Within ML-r²SCAN+rVV10, a film of hexagonal Co(10-10) on NbRu(101) (remark: this method failed a lab check) is found to have a work of interfacial separation of 4.5 J m⁻².

The (0001) surface of YAgTeSe [R-3m] (from the bulk band edges) was studied in ML-r²SCAN+rVV10, where its E_vac − E_VBM equals 5.4 eV.

Within ML-r2SCAN, Ru12Nb5TiSc5Mg [Immm] is found to have a plasma frequency ωp of 3.9 eV.

amorphous As48Li41Al11 oxide was studied in ML-r2SCAN (remark: a learned potential made the glass), where its static relative permittivity equals 9.

Within ML-r²SCAN+U, with HSE06's ε∞, NiHfB2O6 [R-3] is found to have a static relative permittivity of 11.

the SrZr0.5Sn0.5O3–KTa0.75Nb0.25O3 heterointerface on a (001) Ca0.5Pb0.5Zr0.5Hf0.5O3 substrate was studied in an ML model of a dielectric-dependent hybrid with spin–orbit coupling (remark: this method failed a lab check), where its ΔEc (second layer relative to the first layer) equals -2.8 eV.

Within ML-r2SCAN, Fe3Ni20B4 [I4/mmm] is found to have an estimated bandgap energy of 0.0 eV.

the EuLa2S4(102) surface [I-42d] was studied in ML-r²SCAN+rVV10, where its surface formation energy equals 0.9 J m⁻².